Neural-network predictions for materials that may not exist (not calculations)

ML-r2SCAN run on SrCrAl (space group P4/nmm) finished: plasma energy ħω_p = 2.37 eV